Estimates, from a fitted model

# ML-estimated incompressibility [GPa]; ML-estimated thermal conductivity k [W/(m K)]
Ba2.1Sr0.9MoNbO8.5 [R-3m], 74 1.12
Ce2 Dy2 O7 [Fd-3m], 170 5.0
Se0.02Cu0.98, 140 213
Al3 Ta4 Te9, 39 1.74
Mn3Sn1.9Pb0.1, 63 5.9
Cs1 Fe1 O2, 59 3.13
Li1 W3, 230 44.6
CoCu3BiO3, 80 4.25
Al1 O1 Ru1, 220 15.6
W0.2Te0.8O2 [Pbca], 46 1.96
Ca1 Fe1 Ge2 O6, 110 3.68
Hf3Cu, 120 15.7
Nb0.92Ta0.08C0.964, 300 49.9
Fe1 Nd4 O10 V1, 130 1.92
Ge1 O15 Sn3 Sr2 Ti4, 90 1.35
Mn1 Se2 Tl2, 28 0.67
Os1 Ta2, 290 28.4
Sb3 Te1, 40 1.10
Ga2 Ge2 O8 Pb1, 71 2.10
Au1 O4 Sb1, 76 8.6
Be2 Cr1, 150 30.4
SbP2H14C5O2F3, 12 1.64
PtZn4, 110 29.1
Ba2 Ca1 Cu2 O8 Y2, 110 2.60